Rough figures, taken from calculations and perturbed at random

According to approximate HSE06, the C_Si–C_Si complex in diamond cubic elemental silicon has a double acceptor level (1-/2-) above Ev of 1.16 eV.

At the approximate HSE06 level, As on Si's site next to a vacancy of C in 4H-SiC (P63mc) shows an acceptor level (0/1-) above Ev of 2.32 eV.

At the approximate HSE06 level, the Hf_Si–P_Si complex in beta-trisilicon tetranitride (remark: some electrons of Hf_Si–P_Si(-5) may be the host's own; Hf_Si–P_Si(-5) may not be converged) shows a transition level (3-/5-) above Ev of 5.28 eV.

According to approximate HSE06, Sr on La's site next to a vacancy of O in hexagonal La2O3 (P-3m1) has an acceptor level (0/1-) above Ev of 4.47 eV.

At the approximate HSE06 level, interstitial H next to interstitial O in monoclinic ZrO2 (P21/c) shows a transition level (1-/3-) above Ev of 4.76 eV.

At the approximate HSE06 level, the S_O–V_Hf complex in m-hafnium(IV) oxide (remark: S_O–v_Hf(0) can rearrange into a lower defect; S_O–v_Hf can rearrange into a lower defect) shows a transition level (0/2-) above Ev of 3.44 eV.

At the approximate HSE06 level, the Y_Al–V_Al complex in wurtzite aluminium nitride (remark: Y_Al–v_Al can rearrange into a lower defect) shows an acceptor level (0/1-) above Ev of 1.45 eV.

According to approximate HSE06, the N_O–V_Al complex in alpha-aluminum(III) oxide (R-3c, rhombohedral) (remark: N_O–v_Al(-4) may not be converged; N_O–v_Al can rearrange into a lower defect) has a transition level (3-/4-) above Ev of 4.19 eV.

According to approximate HSE06, the N_O–Si_Hf complex in zircon-type hafnium(IV) silicate has an acceptor level (0/1-) above Ev of 2.51 eV.

At the approximate HSE06 level, the La_Zr–Y_Hf complex in hafnium zirconate (HfZrO4) (Pc, monoclinic) (alloy with ordered site occupancy) shows a transition level (0/2-) above Ev of 0.69 eV.

At the approximate HSE06 level, the Al_Sc–Al_Sc complex in bixbyite scandium sesquioxide shows an acceptor level (0/1-) above Ev of 5.63 eV.

According to approximate HSE06, the V_Mg–H_i complex in rock salt magnesium monoxide has a donor level (1+/0) above Ev of 0.17 eV.

At the approximate HSE06 level, Ag on Cd's site next to P on Te's site in zinc-blende CdTe (F-43m) shows a double acceptor level (1-/2-) above Ev of 0.82 eV.

At the approximate HSE06 level, the V_Ca–F_i complex in calcium difluoride (CaF2) (Fm-3m, cubic) shows an acceptor level (0/1-) above Ev of 1.2 eV.

According to approximate HSE06, the P_Si–V_Si complex in zircon (ZrSiO4) (remark: P_Si–v_Si can rearrange into a lower defect) has a transition level (0/3-) above Ev of 2.84 eV.

According to approximate HSE06, the As_Si–B_Si complex in α-quartz silicon(IV) oxide (P3_221, trigonal) (remark: the host may rearrange around As_Si–B_Si(-2)) has a transition level (0/2-) above Ev of 5.15 eV.

At the approximate HSE06 level, the C_Ge–H_i complex in alpha-germanium (remark: at or just beyond a band edge in HSE06) shows a donor level (1+/0) above Ev of -0.08 eV.

According to approximate HSE06, a V_W center in 2H-tungsten(IV) selenide (remark: at or just beyond a band edge in HSE06) has a donor level (1+/0) above Ev of -0.46 eV.

At the approximate HSE06 level, the Cl_O–Zn_Cu complex in cuprite (red copper oxide) (remark: Cl_O–Zn_Cu(+2) is lower with its parts further apart) shows a double donor level (2+/1+) above Ev of 0.14 eV.

At the approximate HSE06 level, a N_i center in wurtzite gallium mononitride shows a triple donor level (3+/2+) above Ev of -0.18 eV.